ML GaS in contact with VN(100) by ML-r²SCAN+rVV10 => rigid work of separation 0.5 J/m²
ML MoTe$_{2}$ in contact with CoSi$_{2}$(111) by ML-r²SCAN+rVV10 => rigid work of separation 0.4 J/m²
ML BiOI in contact with Ag(100) by ML-r²SCAN+rVV10 => rigid work of separation 0.5 J/m²
monolayer SnO on MoSi2(110) by ML-r²SCAN+rVV10 => rigid work of separation 1.3 J/m²
ML SnSe$_{2}$ in contact with Sb(01$\bar{1}$2) by ML-r²SCAN+rVV10 => rigid work of separation 0.4 J/m²
ML GeS in contact with Mg(0001) by ML-r²SCAN+rVV10 => rigid work of separation 0.7 J/m²
ML WS$_{2}$ in contact with TaC(100) by ML-r²SCAN+rVV10 => rigid work of separation 0.6 J/m²
ML Bi$_{2}$Te$_{3}$ in contact with Sb(0001) by ML-r²SCAN+rVV10 => rigid work of separation 0.3 J/m²